NiAl(111)/ZnGa2O4(111) stack | ML-r2SCAN+rVV10 with HSE06 band edges (remark: this method failed a lab check) | φ_Bn: 0.12 eV
Ni3Se2(01-12)/SrBiO3(010) stack | ML-r2SCAN+rVV10 with HSE06 band edges (remark: this method failed a lab check) | φ_Bn: 0.23 eV
NbTe2(10-1)/AgGaS2(101) stack | ML-r2SCAN+rVV10 with HSE06 band edges (remark: this method failed a lab check) | φ_Bn: 1.29 eV
TiSi2(001) [Fddd]/K2Te(111) stack | ML-r2SCAN+rVV10 with HSE06 band edges (remark: this method failed a lab check) | φ_Bn: 0.41 eV
Al(110)/Ca3SnO(110) stack, lattice match 2 | ML-r2SCAN+rVV10 with HSE06 band edges (remark: this method failed a lab check) | φ_Bn: 0.58 eV
Nb3Sn(110)/Ca3SnO(110) stack | ML-r2SCAN+rVV10 with HSE06 band edges (remark: this method failed a lab check) | φ_Bn: 0.47 eV
NdB6(111)/4H SiC(11-20) stack, lattice match 2 | ML-r2SCAN+rVV10 with HSE06 band edges (remark: this method failed a lab check; 4f levels left out) | φ_Bn: 1.56 eV
P63/mmc Co(0001) on P42/mnm RuIn3(001) | ML-r2SCAN+rVV10 with HSE06 band edges (remark: this method failed a lab check) | φ_Bn: 0.28 eV